# Output of a DFT surrogate for possibly hypothetical materials

[ML-DFT (r2SCAN)] La₂ScZrN₄ (Pmma): estimated band-gap energy = 0.0 eV